Estimates, from a fitted model

Columns: ML-estimated electron work function [electron volts]; ML-estimated characteristic Debye temperature [K]
Er₀.₂Gd₀.₈ 3.17, 180
Ho5Co2S12 [P1] 4.87, 300
Lu₀.₇₅Gd₀.₂₅ 3.25, 180
C₃Ce₄V₂ 2.18, 290
Dy₀.₉₅Tb₀.₀₅ [P6₃/mmc] 3.20, 180
Bi₃MnTe₂ 4.33, 140
PSbTe 4.69, 200
Co₃Ir₆Se₁₈SnTe₂ 5.25, 240
Cu₃Zn 4.62, 320
CdH₅CBr₃N₂ [Pm3̄m] 4.93, 170
AsCrS4 4.91, 270
Y₀.₀₆Sc₀.₉₄B₂ 3.82, 990
LaSbSe₂Te 4.99, 190
CaNi4As2 4.10, 350
La0.3Sr0.7B6 [Pm-3m] 2.52, 820
BC₃In₃ 3.96, 350
AgLaSSe 4.66, 230
MnBi₁.₉₂La₀.₀₈Te₄ 4.53, 160
SrZr0.98Nb0.02O3 3.77, 540
Ta₀.₅₈Mo₀.₄₂S₂ [P6₃/mmc] 5.87, 270
PS₄V 5.06, 260
Cs₂WCl₅.₆₄Br₀.₃₆ 4.55, 140
Fe₀.₁₅La₀.₈₅B₆.₀₉ 2.96, 780
La₀.₃₉Sr₂.₆₁Mn₂O₇ 4.44, 480
Mg₂W 3.85, 320
PPt₂ 5.27, 200
Pb₀.₉₂Ca₀.₀₈Te₀.₅₅Se₀.₃₅S₀.₁ 4.65, 170
LaB₅.₈₄₆₄C₀.₂₄₃₆ 2.81, 760
Y3.5Gd0.5Ru2Sn0.98Ge4 [C2/m] 3.75, 300
CeP₃Y₂ 3.63, 360
TlBi₀.₁Sb₀.₉Te₂ 4.75, 160
Ga₅Mn₆ 4.25, 400